Machine-learning estimates, not calculations

According to ML-predicted r²SCAN+rVV10, Pnma HfSi(001) covered by Cmmm Nb₅B₆(010) has a separation work of 3.9 J m⁻².